Q: What does an ML model of a dielectric-dependent hybrid+SOC give for the CaZr0.75Sn0.25O3/La0.5Bi0.5ScO3 interface, strained to CaTiO3 (001) (remark: this method failed a lab check)?
A: The valence-band edge of CaZr0.75Sn0.25O3 above that of La0.5Bi0.5ScO3 is -1.5 eV.

Q: What does an ML model of a dielectric-dependent hybrid+SOC give for the β-Ga2O3/β-Al1.25Ga0.75O3 interface, strained to β-Ga2O3 (−201) (remark: this method failed a lab check)?
A: The valence-band edge of β-Ga2O3 above that of β-Al1.25Ga0.75O3 is 0.3 eV.

Task: estimate the ML model of a dielectric-dependent hybrid+SOC result for β-Al0.5Ga1.5O3/β-Al0.75In0.5Ga0.75O3 on β-Al1.25In0.25Ga0.5O3(001) (remark: this method failed a lab check).
Answer: valence-band edge of β-Al0.5Ga1.5O3 above that of β-Al0.75In0.5Ga0.75O3 -0.2 eV

Q: What does an ML model of a dielectric-dependent hybrid+SOC give for β-AlGaO3/β-Ga2O3 on β-Al0.5Ga1.5O3(010) (remark: this method failed a lab check)?
A: The valence-band edge of β-AlGaO3 above that of β-Ga2O3 is 0.0 eV.

Task: estimate the ML model of a dielectric-dependent hybrid+SOC result for β-AlIn0.25Ga0.75O3/β-Al0.25In0.5Ga1.25O3 on β-Ga2O3(001) (remark: this method failed a lab check).
Answer: valence-band edge of β-AlIn0.25Ga0.75O3 above that of β-Al0.25In0.5Ga1.25O3 -0.3 eV

Q: What does an ML model of a dielectric-dependent hybrid+SOC give for the β-In2O3/β-Al1.5In0.5O3 interface, strained to β-Al0.5Ga1.5O3 (010) (remark: this method failed a lab check)?
A: The valence-band edge of β-In2O3 above that of β-Al1.5In0.5O3 is 0.4 eV.

Task: estimate the ML model of a dielectric-dependent hybrid+SOC result for SrSn0.75Ti0.25O3/BiInO3 on BiInO3(001) (remark: this method failed a lab check).
Answer: valence-band edge of SrSn0.75Ti0.25O3 above that of BiInO3 -1.0 eV

Task: estimate the ML model of a dielectric-dependent hybrid+SOC result for β-Al1.25In0.25Ga0.5O3/β-Al0.25Ga1.75O3 on β-Al0.5In0.25Ga1.25O3(010) (remark: this method failed a lab check).
Answer: valence-band edge of β-Al1.25In0.25Ga0.5O3 above that of β-Al0.25Ga1.75O3 -0.2 eV

Task: estimate the ML model of a dielectric-dependent hybrid+SOC result for Sr0.5Pb0.5TiO3/LaAl0.5Sc0.5O3 on La0.5Bi0.5Ga0.75Sc0.25O3(001) (remark: this method failed a lab check).
Answer: valence-band edge of Sr0.5Pb0.5TiO3 above that of LaAl0.5Sc0.5O3 1.2 eV

Q: What does an ML model of a dielectric-dependent hybrid+SOC give for BiSc0.75In0.25O3/LaScO3 on PbTiO3(001) (remark: this method failed a lab check)?
A: The valence-band edge of BiSc0.75In0.25O3 above that of LaScO3 is 0.9 eV.

Task: estimate the ML model of a dielectric-dependent hybrid+SOC result for the PbHf0.75Ge0.25O3/BaHf0.25Ti0.75O3 interface, strained to Sr0.5Ca0.5Hf0.25Sn0.75O3 (001) (remark: this method failed a lab check).
Answer: valence-band edge of PbHf0.75Ge0.25O3 above that of BaHf0.25Ti0.75O3 0.8 eV

Task: estimate the ML model of a dielectric-dependent hybrid+SOC result for the Ca0.5Pb0.5SnO3/AgSbO3 interface, strained to Ba0.5Pb0.5TiO3 (001) (remark: this method failed a lab check).
Answer: valence-band edge of Ca0.5Pb0.5SnO3 above that of AgSbO3 0.1 eV

Task: estimate the ML model of a dielectric-dependent hybrid+SOC result for the PbHf0.25Sn0.75O3/Ba0.5Sr0.5ZrO3 interface, strained to KTaO3 (001) (remark: this method failed a lab check).
Answer: valence-band edge of PbHf0.25Sn0.75O3 above that of Ba0.5Sr0.5ZrO3 0.9 eV

Task: estimate the ML model of a dielectric-dependent hybrid+SOC result for the SrZr0.25Hf0.75O3/Ba0.5Ca0.5SnO3 interface, strained to PbSn0.75Ti0.25O3 (001) (remark: this method failed a lab check).
Answer: valence-band edge of SrZr0.25Hf0.75O3 above that of Ba0.5Ca0.5SnO3 0.2 eV

Task: estimate the ML model of a dielectric-dependent hybrid+SOC result for the Ba0.5Sr0.5HfO3/KNbO3 interface, strained to LaGaO3 (001) (remark: this method failed a lab check).
Answer: valence-band edge of Ba0.5Sr0.5HfO3 above that of KNbO3 -0.2 eV

Task: estimate the ML model of a dielectric-dependent hybrid+SOC result for the La0.5Y0.5AlO3/LaAlO3 interface, strained to Sr0.5Pb0.5ZrO3 (001) (remark: this method failed a lab check).
Answer: valence-band edge of La0.5Y0.5AlO3 above that of LaAlO3 -0.2 eV

Q: What does an ML model of a dielectric-dependent hybrid+SOC give for the Ba0.5Ca0.5Hf0.25Sn0.75O3/KTa0.25Nb0.75O3 interface, strained to Y0.5Bi0.5LuO3 (001) (remark: this method failed a lab check)?
A: The valence-band edge of Ba0.5Ca0.5Hf0.25Sn0.75O3 above that of KTa0.25Nb0.75O3 is -0.7 eV.

Task: estimate the ML model of a dielectric-dependent hybrid+SOC result for the β-AlGaO3/β-Ga2O3 interface, strained to β-Al0.5Ga1.5O3 (001) (remark: this method failed a lab check).
Answer: valence-band edge of β-AlGaO3 above that of β-Ga2O3 -0.1 eV

Q: What does an ML model of a dielectric-dependent hybrid+SOC give for the SrSn0.25Ti0.75O3/Ba0.5Ca0.5TiO3 interface, strained to NaNbO3 (001) (remark: this method failed a lab check)?
A: The valence-band edge of SrSn0.25Ti0.75O3 above that of Ba0.5Ca0.5TiO3 is -0.3 eV.

Q: What does an ML model of a dielectric-dependent hybrid+SOC give for the CaZrO3/PbZrO3 interface, strained to LaGaO3 (001) (remark: this method failed a lab check)?
A: The valence-band edge of CaZrO3 above that of PbZrO3 is -1.3 eV.

Task: estimate the ML model of a dielectric-dependent hybrid+SOC result for the β-AlGaO3/β-AlIn0.5Ga0.5O3 interface, strained to β-AlIn0.25Ga0.75O3 (−201) (remark: this method failed a lab check).
Answer: valence-band edge of β-AlGaO3 above that of β-AlIn0.5Ga0.5O3 -0.5 eV

Task: estimate the ML model of a dielectric-dependent hybrid+SOC result for the BaTi0.5Ge0.5O3/K0.5Na0.5SbO3 interface, strained to BaHf0.75Sn0.25O3 (001) (remark: this method failed a lab check).
Answer: valence-band edge of BaTi0.5Ge0.5O3 above that of K0.5Na0.5SbO3 0.5 eV

Q: What does an ML model of a dielectric-dependent hybrid+SOC give for the β-AlIn0.5Ga0.5O3/β-AlGaO3 interface, strained to β-Ga2O3 (010) (remark: this method failed a lab check)?
A: The valence-band edge of β-AlIn0.5Ga0.5O3 above that of β-AlGaO3 is 0.0 eV.

Q: What does an ML model of a dielectric-dependent hybrid+SOC give for the SrZr0.25Ti0.75O3/SrHf0.25Sn0.75O3 interface, strained to NaSbO3 (001) (remark: this method failed a lab check)?
A: The valence-band edge of SrZr0.25Ti0.75O3 above that of SrHf0.25Sn0.75O3 is 0.7 eV.

Task: estimate the ML model of a dielectric-dependent hybrid+SOC result for K0.5Na0.5SbO3/Ba0.5Sr0.5ZrO3 on GdScO3(001) (remark: this method failed a lab check).
Answer: valence-band edge of K0.5Na0.5SbO3 above that of Ba0.5Sr0.5ZrO3 -0.2 eV

Task: estimate the ML model of a dielectric-dependent hybrid+SOC result for the KTaO3/AgTaO3 interface, strained to Sr0.5Pb0.5HfO3 (001) (remark: this method failed a lab check).
Answer: valence-band edge of KTaO3 above that of AgTaO3 -0.4 eV

Task: estimate the ML model of a dielectric-dependent hybrid+SOC result for β-AlGaO3/β-AlIn0.5Ga0.5O3 on β-Ga2O3(001) (remark: this method failed a lab check).
Answer: valence-band edge of β-AlGaO3 above that of β-AlIn0.5Ga0.5O3 -0.2 eV

Task: estimate the ML model of a dielectric-dependent hybrid+SOC result for the KTaO3/LaSc0.75Lu0.25O3 interface, strained to KTa0.5Nb0.5O3 (001) (remark: this method failed a lab check).
Answer: valence-band edge of KTaO3 above that of LaSc0.75Lu0.25O3 -0.4 eV

Task: estimate the ML model of a dielectric-dependent hybrid+SOC result for the NaTaO3/LaAl0.5Y0.5O3 interface, strained to Sr0.5Pb0.5Zr0.5Hf0.5O3 (001) (remark: this method failed a lab check).
Answer: valence-band edge of NaTaO3 above that of LaAl0.5Y0.5O3 0.2 eV

Q: What does an ML model of a dielectric-dependent hybrid+SOC give for Sr0.5Pb0.5ZrO3/Sr0.5Pb0.5TiO3 on AgTa0.75Nb0.25O3(001) (remark: this method failed a lab check)?
A: The valence-band edge of Sr0.5Pb0.5ZrO3 above that of Sr0.5Pb0.5TiO3 is 0.0 eV.

Q: What does an ML model of a dielectric-dependent hybrid+SOC give for the β-Ga2O3/β-Al1.25Ga0.75O3 interface, strained to β-Al0.25In0.25Ga1.5O3 (001) (remark: this method failed a lab check)?
A: The valence-band edge of β-Ga2O3 above that of β-Al1.25Ga0.75O3 is 0.2 eV.

Task: estimate the ML model of a dielectric-dependent hybrid+SOC result for the SrSnO3/SrTiO3 interface, strained to KTaO3 (001) (remark: this method failed a lab check).
Answer: valence-band edge of SrSnO3 above that of SrTiO3 -1.0 eV